Properties predicted by machine learning for known or invented materials (not first-principles results)

[ML-r2SCAN and HSE06] Cs3Bi2V3O12 (space group R-3c, #167): low-frequency dielectric constant = 16
[ML-r²SCAN] Mg2Hf7O16 (space group R-3, #148), 300 K: κ_L (isotopically pure) = 5 W/m·K
[ML-r2SCAN+rVV10] Ag2TiSnS4 (space group P2/c), (010) surface: valence band maximum below the vacuum level = 5.3 eV
[ML-r2SCAN+rVV10 with HSE06 band edges] Ir (100)/monolayer HfSe2 junction (remark: this method failed a lab check): electron Schottky barrier = 0.5 eV
[ML-r2SCAN+rVV10 with HSE06 band edges] cubic Ag (110)/hexagonal AgGaS2 (10-10) (remark: this method failed a lab check): electron Schottky barrier = 0.3 eV
[ML-r2SCAN+rVV10] amorphous As59S10Se31 (remark: a learned potential made the glass): Young's modulus = 18 GPa
[ML-r2SCANh] TiNi2SnW6O24 (space group I-4, #82): predicted E_g = 3.9 eV
[ML-r²SCAN] amorphous SiO2 with a SbMn metal gate (remark: a learned potential made the glass): unrelaxed W_sep = 0.0 J/m²
[ML-r²SCAN] ScRuPtGa (space group F-43m, #216): G-modulus = 90 GPa
[ML-r2SCAN+U] KBaFe4AsO9 (space group P-1, #2): hole effective mass = 24 m₀
[ML-r2SCAN+rVV10 with HSE06 band edges] HgIn4As4Se (space group R3m, #160), holmium-for-mercury substitution (HoHg) (remark: further charges may be stable; 4f levels left out): (+/0) level relative to the valence band maximum = 0.3 eV
[ML-r2SCAN+rVV10] La8Fe3As (space group R-3m, #166): plasma frequency ω_p = 2.1 eV